Neural-network predictions (not simulated directly)

With ML-r²SCAN+rVV10, we obtain for Im-3m Li(100) on P6/mmm TiB2(0001) a shortest interatomic distance across the interface of 2.22 Å.
Calculations on the IrSi(101)/AlInAs2(100) [zincblende (110)] interface with ML-r²SCAN+rVV10 yield a shortest interatomic distance across the interface of 2.37 Å.
With ML-r²SCAN+rVV10, we obtain for Cc Ga2Se3(010) on P-3m1 BaMg2Bi2(0001) a shortest interatomic distance across the interface of 2.58 Å.
With ML-r²SCAN+rVV10, we obtain for the HfSi2(010)/fcc Ho(100) interface a shortest interatomic distance across the interface of 2.77 Å.
With ML-r²SCAN+rVV10, we obtain for the BaO(100)/NiSi(011) interface, fit 4 a shortest interatomic distance across the interface of 1.70 Å.
With ML-r²SCAN+rVV10, we obtain for the Te(10-10)/La2Si2O7(001) interface a shortest interatomic distance across the interface of 2.48 Å.
With ML-r²SCAN+rVV10, we obtain for the RbLuO2(0001)/CuNbO3(110) interface a shortest interatomic distance across the interface of 2.97 Å.
Calculations on the BaO2(001)/SrO2(001) interface, fit 2 with ML-r²SCAN+rVV10 yield a shortest interatomic distance across the interface of 2.51 Å.
Calculations on the CaNb2O4(100)/rhombohedral Al2O3(01-12) interface with ML-r²SCAN+rVV10 yield a shortest interatomic distance across the interface of 2.07 Å.
With ML-r²SCAN+rVV10, we obtain for P42/mnm SnO2(110) on C2/c BiVO4(010) a shortest interatomic distance across the interface of 2.11 Å.
Calculations on the ZnV2O6(001)/KCuO2(110) interface with ML-r²SCAN+rVV10 yield a shortest interatomic distance across the interface of 2.05 Å.
With ML-r²SCAN+rVV10, we obtain for P63/mmc Zr(10-10) on P63mc CdS(11-20) a shortest interatomic distance across the interface of 2.51 Å.
With ML-r²SCAN+rVV10, we obtain for the AlInAs2(112) [zincblende (110)]/BP(110) interface a shortest interatomic distance across the interface of 2.10 Å.
Calculations on the trigonal Si3N4(10-10)/Li2AgSb(110) interface, fit 2 with ML-r²SCAN+rVV10 yield a shortest interatomic distance across the interface of 1.90 Å.
Calculations on the rhombohedral LaAlO3(0001)/Ta2GaC(0001) interface with ML-r²SCAN+rVV10 yield a shortest interatomic distance across the interface of 2.03 Å.
Calculations on the TbHg(100)/SrSnO3(010) interface with ML-r²SCAN+rVV10 yield a shortest interatomic distance across the interface of 2.20 Å.
Calculations on the LiPd(0001)/Ge2As2Te5(0001) interface with ML-r²SCAN+rVV10 yield a shortest interatomic distance across the interface of 2.57 Å.
With ML-r²SCAN+rVV10, we obtain for the RbHoS2(10-14)/CuCl(110) interface a shortest interatomic distance across the interface of 2.17 Å.
With ML-r²SCAN+rVV10, we obtain for the TiSi2(001) (Fddd)/Ni(111) interface a shortest interatomic distance across the interface of 2.24 Å.
With ML-r²SCAN+rVV10, we obtain for the Ta2O5(100)/SnS(100) interface a shortest interatomic distance across the interface of 2.71 Å.
With ML-r²SCAN+rVV10, we obtain for the Pd(111)/CuInSe2(110) interface a shortest interatomic distance across the interface of 2.41 Å.
Calculations on Pm-3m FeCo(110) on F-43m InAs(110) with ML-r²SCAN+rVV10 yield a shortest interatomic distance across the interface of 2.39 Å.
With ML-r²SCAN+rVV10, we obtain for the CuTe(001)/SiC2N4(110) interface a shortest interatomic distance across the interface of 2.48 Å.
Calculations on the TiSi(110)/TiPtGe(110) interface, fit 2 with ML-r²SCAN+rVV10 yield a shortest interatomic distance across the interface of 2.40 Å.